Estimated by a model fitted to DFT

Task: estimate the estimated r2SCAN+rVV10 result for P-3m1 Sb2Te(0001)/P63/mmc Co(0001).
Answer: ideal work of separation (W_sep) 1.6 J m⁻²

Q: What does estimated r2SCAN+rVV10 give for R-3m Sb(0001)/P63/mmc Re(0001)?
A: The ideal work of separation (W_sep) is 1.8 J m⁻².

Task: estimate the estimated r2SCAN+rVV10 result for Fm-3m ScS(100)/I4/mmm ZrH2(101).
Answer: ideal work of separation (W_sep) 0.9 J m⁻²

Task: estimate the estimated r2SCAN+rVV10 result for F-43m AlAs(110) on Cmc21 Sr2Nb2O7(010).
Answer: ideal work of separation (W_sep) 1.2 J m⁻²

Q: What does estimated r2SCAN+rVV10 give for Cmcm ZrGe2(021) on R-3m RbSmSe2(0001) (remark: this method failed a lab check: work of separation)?
A: The ideal work of separation (W_sep) is 0.4 J m⁻².

Task: estimate the estimated r2SCAN+rVV10 result for P63/mmc Ti2AlC(0001)/Fm-3m NdSe(100).
Answer: ideal work of separation (W_sep) 2.2 J m⁻²

Task: estimate the estimated r2SCAN+rVV10 result for Ni(111) in contact with NaCl(110) (remark: this method failed a lab check: a work of adhesion's change between two substrates).
Answer: separation work 0.7 J m⁻²

Task: estimate the estimated r2SCAN+rVV10 result for P6322 BaAl2O4(0001) on R-3m Ca2AsI(0001).
Answer: ideal work of separation (W_sep) 0.2 J m⁻²

Q: What does estimated r2SCAN+rVV10 give for Ag(001) on Li3PO4(110) (lithiophosphate structure) (remark: this method failed a lab check: a work of adhesion's change between two substrates)?
A: The separation work is 0.4 J m⁻².

Q: What does estimated r2SCAN+rVV10 give for P42/mnm V8N(100)/P63/mmc Lu(10-10)?
A: The ideal work of separation (W_sep) is 3.7 J m⁻².

Q: What does estimated r2SCAN+rVV10 give for Pbam Ru5Si3(010)/Im-3m Mo(110)?
A: The ideal work of separation (W_sep) is 4.9 J m⁻².

Q: What does estimated r2SCAN+rVV10 give for P21/c Ba3P14(010)/Immm LiC(101)?
A: The ideal work of separation (W_sep) is 0.3 J m⁻².

Q: What does estimated r2SCAN+rVV10 give for Pmmn RuB2(100) on C2/c Pd5B2(201)?
A: The ideal work of separation (W_sep) is 3.6 J m⁻².

Q: What does estimated r2SCAN+rVV10 give for Pbam Ru5Si3(010)/Pm-3m Ti3InN(100)?
A: The ideal work of separation (W_sep) is 4.1 J m⁻².

Q: What does estimated r2SCAN+rVV10 give for Pm-3m LuPd(110)/Fddd TiGe2(010)?
A: The ideal work of separation (W_sep) is 2.3 J m⁻².

Task: estimate the estimated r2SCAN+rVV10 result for R-3m GaGeTe(0001)/P-3m1 Hf2N2S(0001).
Answer: ideal work of separation (W_sep) 0.3 J m⁻²

Q: What does estimated r2SCAN+rVV10 give for Ag(001) in contact with TiSi(210) (remark: this method has passed no lab check, and failed one on pairs that react)?
A: The separation work is 2.1 J m⁻².

Task: estimate the estimated r2SCAN+rVV10 result for Cr(110) in contact with LiYF4(112) (remark: this method failed a lab check: a work of adhesion's change between two substrates).
Answer: separation work 0.8 J m⁻²

Task: estimate the estimated r2SCAN+rVV10 result for Fm-3m Co(111)/P4/mmm TiAl(110).
Answer: ideal work of separation (W_sep) 4.1 J m⁻²

Q: What does estimated r2SCAN+rVV10 give for Pmc21 ScAlN2(010) [wurtzite (10-10)]/P3121 GaPO4(10-12)?
A: The ideal work of separation (W_sep) is 2.3 J m⁻².

Q: What does estimated r2SCAN+rVV10 give for P63/mmc MnAs(10-11)/Im-3m W(111)?
A: The ideal work of separation (W_sep) is 3.5 J m⁻².

Q: What does estimated r2SCAN+rVV10 give for Pm-3m ThRh3(100)/P-3m1 MgAl2C2(0001) (remark: this method failed a lab check: work of separation)?
A: The ideal work of separation (W_sep) is 3.7 J m⁻².

Task: estimate the estimated r2SCAN+rVV10 result for Fm-3m VN(100)/I4/mmm CaO2(001) (remark: this method failed a lab check: work of separation).
Answer: ideal work of separation (W_sep) 0.7 J m⁻²

Q: What does estimated r2SCAN+rVV10 give for P4/mmm CoPt(001)/Fddd RuAl2(111) (remark: this method failed a lab check: work of separation)?
A: The ideal work of separation (W_sep) is 3.4 J m⁻².

Q: What does estimated r2SCAN+rVV10 give for Pm-3n Nb3Ge(111)/I41/amd YVO4(100) (remark: this method failed a lab check: work of separation)?
A: The ideal work of separation (W_sep) is 1.8 J m⁻².

Q: What does estimated r2SCAN+rVV10 give for I4/mmm TiH2(101)/P6422 TaSi2(10-11)?
A: The ideal work of separation (W_sep) is 2.4 J m⁻².

Q: What does estimated r2SCAN+rVV10 give for I4/mmm Ca2ZnN2(001)/Pa-3 FeS2(100)?
A: The ideal work of separation (W_sep) is 0.8 J m⁻².

Q: What does estimated r2SCAN+rVV10 give for P21/c Co2Al9(001) on P4/nmm BaHCl(001) (remark: this method failed a lab check: work of separation)?
A: The ideal work of separation (W_sep) is 0.5 J m⁻².

Task: estimate the estimated r2SCAN+rVV10 result for Pm-3m LaCd(110)/Pm-3m SrHg(100).
Answer: ideal work of separation (W_sep) 1.5 J m⁻²

Q: What does estimated r2SCAN+rVV10 give for Rh(111) in contact with anatase-structured TiO2(101) (remark: this method failed a lab check: a work of adhesion's change between two substrates)?
A: The separation work is 1.2 J m⁻².

Q: What does estimated r2SCAN+rVV10 give for F-43m YNiBi(110) on F-43m CdSe(110)?
A: The ideal work of separation (W_sep) is 1.6 J m⁻².

Q: What does estimated r2SCAN+rVV10 give for P-6m2 WN(10-10) on Pnnm RuAs2(010) (remark: this method failed a lab check: work of separation)?
A: The ideal work of separation (W_sep) is 1.1 J m⁻².